Surrogate-model predictions

[ML-predicted HSE] monoclinic HfZrO4 (space group Pc), Zn–Ta defect pair (Zn_Hf–Ta_Zr), ordered alloy (remark: shallow levels aren't counted): (−/2−) charge transition level above the VBM = 5.07 eV
[ML-predicted HSE] cubic C (space group Fd-3m), Ni–Li defect pair (Ni_i–Li_i) (remark: shallow levels aren't counted): (0/−) charge transition level above the VBM = 4.54 eV